Surrogate-model predictions

- monoclinic ZrO2 (P21/c), Cd on Zr's site next to K on Zr's site: ML-predicted HSE06 binding energy E_b for neutral pair from neutral constituents (positive = bound) 1.34 eV
- Si, As–Ag defect pair (AsSi–AgSi): estimated HSE06 binding energy E_b for Fermi energy at mid-gap (positive = bound) 0.84 eV
- 3C-SiC, Zn–Ge defect pair (ZnC–GeSi): surrogate HSE06 (remark: shallow levels aren't counted) (2+/+) charge transition level below the CBM 2.14 eV
- beta-Si3N4 (P63/m), Na–Ga defect pair (NaSi–GaSi): estimated HSE06 binding energy E_b for neutral pair from neutral constituents (positive = bound) 0.84 eV
- gallium phosphide GaP, vacancy–Nb defect pair (VP–NbGa): estimated HSE06 (remark: shallow levels aren't counted) (-/2-) charge transition level above the VBM 1.9 eV
- rutile TiO2, Co–Ti defect pair (Co(i)–Ti(O)): surrogate HSE06 (remark: shallow levels aren't counted) (5+/3+) charge transition level above the VBM 2.4 eV
- bixbyite In2O3, S–Mn defect pair (SO–MnIn): estimated HSE06 binding energy E_b for neutral pair from neutral constituents (positive = bound) 0.39 eV
- wurtzite BeO (P63mc), Na–Mg defect pair (NaBe–MgBe): ML-predicted HSE06 (remark: shallow levels aren't counted) (2+/+) charge transition level above the VBM 0.02 eV